These calculated values have been blurred a little, so none is exact

## SiC [P6_3mc], Sn–vacancy pair moving on the Si sublattice, 4H, 2- charge state, unpaired electrons: 2
approximate DFT-r2SCAN results
migration barrier (within the (0 0 1) plane): 3 eV

## GaN, Li–F complex (Li_{Ga}–F_{i})
approximate DFT-HSE06 results
remark: Li_Ga–F_i(+1) can rearrange into a lower defect; Li_Ga–F_i can rearrange into a lower defect; F_i can rearrange into a lower defect
binding energy (positive if they attract) (Li_Ga(0) + F_i(+1) → Li_Ga–F_i(+1)): 2.09 eV

## ZrHfO4 [Pc], La–W complex (LaHf–WHf), ordered arrangement of the alloy atoms
approximate DFT-HSE06 results
remark: some electrons of La_Hf–W_Hf(-4) may be the host's own
transition level below conduction band (-2/-4): 0.75 eV